Machine-learning estimates, not calculations

According to surrogate HSE06, O on the Hf site next to a Cu substitutional on Hf in monoclinic hafnium dioxide has a pair binding energy (Fermi level in the middle of the gap, energy released on pairing) of 0.9 eV.